# Estimates from a network trained on simulations

In0.5Ga0.5P/AlAs heterojunction (substrate: GaAs0.5Sb0.5(001))
functional: ML-HSE06 with spin–orbit coupling
remark: this method failed a lab check
electron barrier from the first layer into the second layer: 0.11 eV

In0.1875Ga0.8125P/GaAs heterojunction (substrate: GaP(110))
functional: ML-HSE06 with spin–orbit coupling
remark: this method failed a lab check
electron barrier from the first layer into the second layer: -0.11 eV

Al0.25Ga0.75P0.3125Sb0.6875/CdS heterojunction (substrate: InP(110))
functional: ML-HSE06 with spin–orbit coupling
remark: this method failed a lab check
electron barrier from the first layer into the second layer: -0.85 eV

In0.1875Ga0.8125N/In0.1875Al0.625Ga0.1875N heterojunction (substrate: GaN(0001))
functional: ML-HSE06 with spin–orbit coupling
remark: this method failed a lab check
electron barrier from the first layer into the second layer: 0.70 eV

GaAs0.6875Sb0.3125/In0.6875Ga0.3125As0.5625P0.4375 heterojunction (substrate: In0.375Al0.625As(001))
functional: ML-HSE06 with spin–orbit coupling
remark: this method failed a lab check
electron barrier from the first layer into the second layer: -0.24 eV

Al0.375Ga0.625Sb/AlAs0.0625Sb0.9375 heterojunction (substrate: InP(110))
functional: ML-HSE06 with spin–orbit coupling
remark: this method failed a lab check
electron barrier from the first layer into the second layer: -0.06 eV

AlAs0.1875P0.8125/GaAs0.875Sb0.125 heterojunction (substrate: GaAs(001))
functional: ML-HSE06 with spin–orbit coupling
remark: this method failed a lab check
electron barrier from the first layer into the second layer: 0.25 eV

In0.625Ga0.375As0.125P0.875/In0.1875Al0.8125As heterojunction (substrate: GaAs(110))
functional: ML-HSE06 with spin–orbit coupling
remark: this method failed a lab check
electron barrier from the first layer into the second layer: 0.09 eV

GaAs0.125P0.875/In0.5625Ga0.4375As heterojunction (substrate: In0.6875Ga0.3125As(001))
functional: ML-HSE06 with spin–orbit coupling
remark: this method failed a lab check
electron barrier from the first layer into the second layer: -0.34 eV

InAs/Zn0.75Mg0.25Se heterojunction (substrate: GaAs(001))
functional: ML-HSE06 with spin–orbit coupling
remark: this method failed a lab check
electron barrier from the first layer into the second layer: 0.82 eV

Zn0.4375Mg0.5625S0.875Se0.125/AlAs0.5Sb0.5 heterojunction (substrate: InP(110))
functional: ML-HSE06 with spin–orbit coupling
remark: this method failed a lab check
electron barrier from the first layer into the second layer: 0.36 eV

In0.375Al0.625As0.5625P0.4375/MgS0.625Te0.375 on InP(001)
functional: ML-HSE06 with spin–orbit coupling
remark: this method failed a lab check
electron barrier from the first layer into the second layer: 0.37 eV

Si0.25Ge0.6875Sn0.0625/Si0.21875Ge0.78125 on Ge(110)
functional: ML-HSE06 with spin–orbit coupling
remark: this method failed a lab check
electron barrier from the first layer into the second layer: 0.00 eV

InAs/In0.125Al0.875As on InP(001)
functional: ML-HSE06 with spin–orbit coupling
remark: this method failed a lab check
electron barrier from the first layer into the second layer: 0.90 eV

Al0.0625Ga0.9375As/In0.3125Al0.4375Ga0.25As0.625P0.375 heterojunction (substrate: Si0.75Ge0.25(001))
functional: ML-HSE06 with spin–orbit coupling
remark: this method failed a lab check
electron barrier from the first layer into the second layer: 0.03 eV

In0.5Ga0.5P/Al0.5Ga0.5As on GaAs(001)
functional: ML-HSE06 with spin–orbit coupling
remark: this method failed a lab check
electron barrier from the first layer into the second layer: 0.21 eV

In0.875Al0.125As/Al0.625Ga0.375Sb heterojunction (substrate: InAs(001))
functional: ML-HSE06 with spin–orbit coupling
remark: this method failed a lab check
electron barrier from the first layer into the second layer: 1.20 eV

In0.3125Ga0.6875As/ZnSe heterojunction (substrate: InP(001))
functional: ML-HSE06 with spin–orbit coupling
remark: this method failed a lab check
electron barrier from the first layer into the second layer: 0.55 eV

In0.3125Al0.6875As/In0.625Ga0.375P heterojunction (substrate: Ge(110))
functional: ML-HSE06 with spin–orbit coupling
remark: this method failed a lab check
electron barrier from the first layer into the second layer: -0.05 eV

Hg0.125Zn0.875S0.375Te0.625/Al0.8125Ga0.1875As0.875P0.125 on GaAs(001)
functional: ML-HSE06 with spin–orbit coupling
remark: this method failed a lab check
electron barrier from the first layer into the second layer: 0.09 eV

In0.4375Ga0.5625As/Zn0.625Mg0.375S0.6875Se0.3125 heterojunction (substrate: AlP0.75Sb0.25(110))
functional: ML-HSE06 with spin–orbit coupling
remark: this method failed a lab check
electron barrier from the first layer into the second layer: 0.49 eV

Si0.625Ge0.375/Si0.125Ge0.875 on Si0.5Ge0.5(001)
functional: ML-HSE06 with spin–orbit coupling
remark: this method failed a lab check
electron barrier from the first layer into the second layer: 0.32 eV

Zn0.1875Cd0.8125Se/In0.9375Al0.0625P heterojunction (substrate: In0.75Ga0.25As(001))
functional: ML-HSE06 with spin–orbit coupling
remark: this method failed a lab check
electron barrier from the first layer into the second layer: 0.26 eV

CdS0.0625Se0.9375/In0.125Al0.875As0.125P0.0625Sb0.8125 on CdS0.6875Se0.3125(110)
functional: ML-HSE06 with spin–orbit coupling
remark: this method failed a lab check
electron barrier from the first layer into the second layer: 0.99 eV

Si0.25Ge0.6875Sn0.0625/Si0.125Ge0.875 heterojunction (substrate: Ge(110))
functional: ML-HSE06 with spin–orbit coupling
remark: this method failed a lab check
electron barrier from the first layer into the second layer: -0.01 eV

Al0.125Ga0.875As/Al0.0625Ga0.9375As heterojunction (substrate: GaAs(001))
functional: ML-HSE06 with spin–orbit coupling
remark: this method failed a lab check
electron barrier from the first layer into the second layer: -0.05 eV

In0.5625Ga0.4375As0.0625Sb0.9375/AlSb on Zn0.75Cd0.25Te(001)
functional: ML-HSE06 with spin–orbit coupling
remark: this method failed a lab check
electron barrier from the first layer into the second layer: 0.73 eV

Si0.875Ge0.125/Si0.65625Ge0.34375 on Si0.25Ge0.75(001)
functional: ML-HSE06 with spin–orbit coupling
remark: this method failed a lab check
electron barrier from the first layer into the second layer: 0.20 eV

In0.625Al0.375Sb/In0.3125Ga0.6875Sb heterojunction (substrate: In0.625Al0.375Sb(001))
functional: ML-HSE06 with spin–orbit coupling
remark: this method failed a lab check
electron barrier from the first layer into the second layer: -0.49 eV

GaAs0.9375P0.0625/In0.625Ga0.375P heterojunction (substrate: GaAs(001))
functional: ML-HSE06 with spin–orbit coupling
remark: this method failed a lab check
electron barrier from the first layer into the second layer: 0.00 eV

AlAs0.5Sb0.5/Hg0.4375Mg0.5625Se0.8125Te0.1875 on InP(001)
functional: ML-HSE06 with spin–orbit coupling
remark: this method failed a lab check
electron barrier from the first layer into the second layer: -0.92 eV

AlAs/In0.3125Ga0.6875P heterojunction (substrate: GaP(001))
functional: ML-HSE06 with spin–orbit coupling
remark: this method failed a lab check
electron barrier from the first layer into the second layer: 0.42 eV